ML-r2SCAN, quasi-harmonic to first order predicts that tetragonal Li2Sc3Al9Zn16Pd12 (space group I-4m2, tetragonal) has a r2SCAN-calculated average linear thermal expansivity at T = 300 K of 14.2 ppm/K. ML-r2SCAN+rVV10 predicts that tetragonal Mg5Se3S2 (space group I4/mmm, tetragonal) has an effective mass of electrons of 0.35 mₑ.